Predictions of a model fitted to DFT for materials that may not exist (not simulated directly)

## CuGaS$_{4}$Zn$_{2}$ (space group No. 82)
ML-r²SCAN results
electronic permittivity by r2SCAN: 6.4

## MgSe$_{3}$Zn$_{2}$ (space group No. 44)
ML-r²SCAN and r²SCAN+rVV10 results
electronic permittivity: 5.6

## ScMoN3 (space group P32)
ML-r²SCAN results
electronic permittivity by r2SCAN: 11

## O$_{3}$PoZn (space group No. 62)
ML-HSE06 results
electronic permittivity: 5.2

## Ga$_{4}$In$_{2}$O$_{9}$ (space group No. 165)
ML-r²SCAN results
electronic permittivity: 4.2

## C$_{4}$CoO$_{4}$Rb (space group No. 15)
ML-HSE06, on the structure from r²SCAN results
electronic permittivity in HSE06: 2.5

## Cs2PbHfS4 (space group C2/c)
ML-r²SCAN and r²SCAN+rVV10 results
electronic permittivity: 4.8

## Ni$_{2}$O$_{8}$Si$_{3}$ (space group No. 12)
ML-HSE06, on the structure from r²SCAN+U results
electronic permittivity: 3.3

## Pa3O6(AsO4) (space group P-1)
ML-HSE06 results
electronic permittivity: 4.0

## AsBaBiCaO$_{6}$ (space group No. 2)
ML-r²SCAN results
electronic permittivity by r2SCAN: 4.3

## CsFeMoO$_{5}$ (space group No. 63)
ML-HSE06 results
electronic permittivity: 3.2

## HfN$_{4}$Sr$_{4}$ (space group No. 2)
ML-HSE06 results
electronic permittivity: 5.3

## SrDyAuSe3 (space group Pnma)
ML-r²SCAN and r²SCAN+rVV10 results
electronic permittivity: 7.4

## iron(III) niobate (space group No. 12)
ML-HSE06 results
electronic permittivity: 4.7

## SrScSi4N7 (space group P4/nmm)
ML-HSE06 results
electronic permittivity: 4.6

## CH$_{5}$MnO$_{4}$As (space group No. 62)
ML-r²SCAN+rVV10 and HSE06 results
electronic permittivity: 2.7

## Cu$_{2}$F$_{5}$K (space group No. 74)
ML-HSE06 results
electronic permittivity: 2.3

## C$_{8}$H$_{5}$N$_{4}$NaO$_{4}$ (space group No. 2)
ML-HSE06 results
electronic permittivity: 2.8

## Mg2Si3GeO10 (space group P4/n)
ML-r²SCAN results
electronic permittivity: 2.7

## Ba$_{6}$In$_{4}$O$_{15}$Sc$_{2}$ (space group No. 9)
ML-r²SCAN results
electronic permittivity: 4.2

## Na$_{3}$O$_{8}$ScV$_{2}$ (space group No. 58)
ML-HSE06 results
electronic permittivity: 3.1

## LuTeCl (space group P21/c)
ML-r²SCAN results
electronic permittivity by r2SCAN: 5.6

## CF$_{2}$GdKO$_{3}$ (space group No. 70)
ML-r²SCAN results
electronic permittivity: 2.5

## GaLa$_{3}$NiS$_{7}$ (space group No. 173)
ML-HSE06 results
electronic permittivity: 6.2